ML estimates for real and hypothetical materials.

We ran ML-HSE06 on a learned potential's paths on vacancy-mediated sulfur self-diffusion in orthorhombic bismuth sulfide [Fddd] (ion charge: -2, path: the easiest) and found that its diffusion barrier is 0.92 eV.
When the (100) surface of Ca5Pt4Ag [P4/mmm] is calculated with ML-GGA-PBEsol, the work function Φ is 3.27 eV.
We ran ML-r2SCAN meta-GGA on the (001) face of orthorhombic BaSn2O5 [Cmcm] and found that its E_surf is 0.89 J/m².
When the (100) surface of NiGeSe [Pca21] is calculated with ML-RPBE, the N adsorption energy (RPBE) is 1.58 eV.
We ran ML-HSE06 hybrid DFT on the (10-14) surface of W3Sb2O12 [R32] (from the bulk band edges) and found that its IP is 8.10 eV.
We ran ML-r2SCAN meta-GGA on BaLaGaTiO6 [P21/m] and found that its predicted bandgap is 3.44 eV.
When a cobalt substitutional on copper in monoclinic Cu2CdGeTeSe3 [Cm] is calculated with ML-HSE06 hybrid DFT (remark: further charges may be stable), the (+/0) charge transition level above the VBM is 0.60 eV.
We ran ML-r²SCAN+rVV10 on orthorhombic Ba3Dy2Ag2O5Te2 [Cmcm] and found that its shear modulus μ is 38.6 GPa.
We ran ML-r²SCAN and PBEsol+U on orthorhombic AgCuSb2S4 [Pmc2_1] and found that its static relative permittivity is 28.4.
When Os2BrCl7 [C2] is calculated with ML-r²SCAN+rVV10, the static relative permittivity is 6.8.
We ran ML-r2SCAN meta-GGA on Ni5V2 [C2/m] and found that its E_f is -0.19 eV/atom.
We ran ML-r2SCAN meta-GGA on the (001) surface of LaMnN2 [Pmmn] (from the bulk band edges) and found that its IP is 3.14 eV.
When tetragonal Ba2NaAl6ZnGe5 [P4/mmm] is calculated with ML-r2SCAN meta-GGA, the Drude plasma frequency is 4.01 eV.
We ran ML-HSE06 hybrid DFT on monoclinic CuCd2O3 [P2_1/c] and found that its electronic part of the relative permittivity (ε_el) is 5.27.
We ran an ML model of a dielectric-dependent hybrid with spin–orbit coupling on the LaScO3–KTaO3 heterointerface, coherently strained to (001)-oriented BiGa0.75In0.25O3 (remark: this method failed a lab check) and found that its conduction band offset (KTaO3 relative to LaScO3) is -2.64 eV.
We ran ML-HSE06 hybrid DFT on antisite selenium on the lithium sublattice in tetragonal LiBSe2 [I-42d] (remark: further charges may be stable) and found that its (+/0) charge transition level above the VBM is 1.01 eV.
When the Zn0.0625Cd0.9375S0.0625Te0.9375–CdS0.0625Te0.9375 heterointerface, coherently strained to (001)-oriented GaSb is calculated with ML-HSE06 with spin–orbit coupling (remark: this method failed a lab check), the valence band offset (Zn0.0625Cd0.9375S0.0625Te0.9375 relative to CdS0.0625Te0.9375) is -0.01 eV.
When Se(i) migration in rhombohedral RaSrCd2Se4 [R3m] (path: the easiest) is calculated with ML-HSE06 on a learned potential's paths, the diffusion barrier is 0.47 eV.
When Tl3Sn3S4 [Pm] is calculated with ML-r²SCAN+rVV10, the shear modulus μ is 12.7 GPa.
When monoclinic ordered Cs0.2K0.8F [C2/m] is calculated with ML-r2SCAN meta-GGA, the E_f is -2.92 eV/atom.
When RbNbB2O6 [Pmn21] is calculated with ML-r2SCAN meta-GGA, the high-frequency dielectric constant ε_∞ (r2SCAN) is 3.14.
When the (22-1) surface of Ta11WSn24 [C2] is calculated with ML-r2SCAN meta-GGA, the E_surf is 1.18 J/m².
When cubic AuCr2Te4 [Fd-3m] is calculated with ML-r²SCAN+rVV10, the predicted bandgap is 0.00 eV.
We ran ML-r²SCAN+U on monoclinic MnSc2Nb3O8 [Cm] and found that its valence-band hole effective mass is 2.19 m0.